a Zr2Si/InGaP2(110) Schottky junction was studied in ML-r2SCAN meta-GGA, where its interface energy equals 0.01 J/m2.

Within ML-r2SCAN meta-GGA, Zr2Rh on BP(001) is found to have an interface energy of 0.19 J/m2.

a Ni3Ge/O-terminated diamond(001) Schottky junction was studied in ML-r2SCAN meta-GGA, where its interface energy equals -0.80 J/m2.

TiOs on Si(111) was studied in ML-r2SCAN meta-GGA, where its interface energy equals 1.07 J/m2.

Within ML-r2SCAN meta-GGA, a Mo3Ge/In2AsP(001) Schottky junction is found to have an interface energy of 1.05 J/m2.

Within ML-r2SCAN meta-GGA, a ZrRu2/6H-SiC(000-1) Schottky junction is found to have an interface energy of 0.87 J/m2.

Within ML-r2SCAN meta-GGA, a Gd3Si5/BP(001) Schottky junction is found to have an interface energy of 0.65 J/m2.

a Ti3Rh5/AlN(10-10) Schottky junction was studied in ML-r2SCAN meta-GGA, where its interface energy equals 2.20 J/m2.

YSe on Si(111), with segregated Sb was studied in ML-r2SCAN meta-GGA, where its interface energy equals 0.24 J/m2.

Within ML-r2SCAN meta-GGA, LuB2 on SiGe(001) is found to have an interface energy of 1.25 J/m2.

a WIr3/O-terminated diamond(001) Schottky junction was studied in ML-r2SCAN meta-GGA, where its interface energy equals 0.44 J/m2.

Within ML-r2SCAN meta-GGA, Ag3In on c-BN(001) is found to have an interface energy of 4.96 J/m2.